ML estimates for known or invented materials (not first-principles results)

CoGa(110) [Pm-3m]/RbLuS2(10-14) [R-3m] interface by ML-r²SCAN+rVV10 (remark: this method failed a lab check) => ideal work of separation (W_sep) 0.84 J/m²
dimolybdenum phosphide (Mo2P) in No. 62, (012) slab by ML-DFT (r2SCAN) => work function Φ 4.40 eV
Ba6Y21AgTe7As15 in C2/m by ML-DFT (r2SCAN) => ħω_p 1.84 eV
AlSb(100) [F-43m]/InP(110) [F-43m], lattice match 2 by ML-r²SCAN+rVV10 with HSE06 band edges => valence band offset (AlSb relative to InP) 0.55 eV
trilithium phosphate (Li3PO4) in No. 2, at 300 K by ML-DFT (r2SCAN) => monoisotopic lattice thermal conductivity 9.5 W/m-K
SnCd2SiAs4 in No. 82, vacancy on the Cd sublattice by ML-r²SCAN+rVV10 with HSE06 band edges (remark: further charges may be stable) => acceptor ionization energy (0/−) 0.11 eV
Tl in Al at 700 K by ML-DFT (r2SCAN) => free energy change per solute atom on segregation from the bulk to grain boundaries -0.75 eV
Ge2SeS in Pmc21, Zn on Ge's site by ML-hybrid DFT (HSE06) (remark: further charges may be stable) => acceptor ionization energy (0/−) 1.39 eV
Zr2CoGe3B in Pmm2, neutral B vacancy, B-rich by ML-DFT (r2SCAN) => ΔEf 0.68 eV
glassy W-Si-Ca-B-O-N (cation ratio W:Si:Ca:B = 41:33:20:6, N/(N+O) = 0.83) by ML-r²SCAN+rVV10 (remark: a learned potential made the glass) => modulus of elasticity 140 GPa
SnSr3Se4 in No. 65, at 300 K by ML-r²SCAN+rVV10 => monoisotopic lattice thermal conductivity 2.32 W/m-K
CaHBr(001) [P4/nmm]/TaON(100) [P21/c] interface by ML-r²SCAN+rVV10 (remark: this method failed a lab check) => ideal work of separation (W_sep) 0.34 J/m²